# Estimates from a network trained on simulations for possibly hypothetical materials (not first-principles results)

[ML-DFT (r2SCAN)] ZrTa5O6 (C2/m), (10-1) surface: E_vac − E_F = 3.40 eV
[ML-DFT (r2SCAN)] SrAu2Ga2 (P4/nmm), (201) slab: E_vac − E_F = 3.55 eV
[ML-DFT (r2SCAN)] Ba2MgAg6Ga (R-3m), (10-17) surface: E_vac − E_F = 3.11 eV
[ML-DFT (r2SCAN)] Ti2Co3Ge2 (R3m), (11-23) surface: E_vac − E_F = 4.04 eV